Predictions of a model fitted to DFT.

ML-RPBE run on Nb1 Ni6 Te2 (No. 119), (001) slab finished: CO adsorption energy (RPBE) = -0.15 eV
ML-RPBE run on Cr1 Ni6 V2 (No. 221), (211) slab finished: DFT-RPBE adsorption energy E_ads of H = -0.58 eV
an ML model of the study of adsorption in HSE06+D4 (starting from r²SCAN's structures) run on Ir1 Pr2 Zr1 (No. 129), (113) slab finished: OH adsorption energy (HSE06+D4) = -2.59 eV
ML-r²SCAN run on N3 V1 Zr2 (No. 71), (110) slab finished: fluorine adsorption energy calculated with the r²SCAN functional = -2.35 eV
an ML model of the study of adsorption in HSE06+D4 (starting from r²SCAN's structures) run on Zr6Nb4Al2C5N3 (P-3m1), (0001) surface finished: energy of adsorption of oxygen from D4-corrected HSE06 = -1.76 eV
an ML model of the study of adsorption in HSE06+D4 (starting from r²SCAN's structures) run on Ge1 Mn1 (No. 194), (10-11) slab finished: energy of adsorption of hydrogen from D4-corrected HSE06 = -0.20 eV
ML-r²SCAN run on Co5 Pd1 Pt2 (No. 139), (213) slab finished: sulfur adsorption energy calculated with the r²SCAN functional = -2.06 eV
an ML model of the study of adsorption in HSE06+D4 (starting from r²SCAN+rVV10's structures) run on Mn3 Pt1 S4 Te4 (No. 65), (111) slab finished: energy of adsorption of carbon from D4-corrected HSE06 = 3.83 eV
ML-RPBE run on Mg3Zr3AlFe9Ru6 (Pmm2), (111) surface finished: DFT-RPBE adsorption energy E_ads of N = -1.27 eV
ML-RPBE run on Fe2 Ge2 Sr1 (No. 12), (310) slab finished: DFT-RPBE adsorption energy E_ads of H = -0.29 eV
an ML model of the study of adsorption in HSE06 (starting from r²SCAN+rVV10's structures) run on B3 N3 Nb10 Si3 (No. 63), (110) slab finished: E_ads(H) from HSE06 = -0.97 eV
ML-RPBE run on C1 Ge12 Mn3 Nb10 V10 (No. 59), (001) slab finished: DFT-RPBE adsorption energy E_ads of O = -0.92 eV
ML-BEEF-vdW, on RPBE's structures run on YNiGe2 (Cmcm), (131) surface finished: energy of adsorption E_ad of sulfur at the BEEF-vdW level = -1.60 eV
ML-r²SCAN run on Cu1 Li1 Sn1 Te4 Zn1 (No. 82), (100) slab finished: fluorine adsorption energy calculated with the r²SCAN functional = -0.56 eV
an ML model of the study of adsorption in HSE06+D4 (starting from r²SCAN's structures) run on La6AuTe2 (P-62m), (30-32) surface finished: energy of adsorption of sulfur from D4-corrected HSE06 = -3.88 eV
ML-r²SCAN run on Al4 Pr3 Si6 (No. 164), (0001) slab finished: nitrogen adsorption energy calculated with the r²SCAN functional = -0.57 eV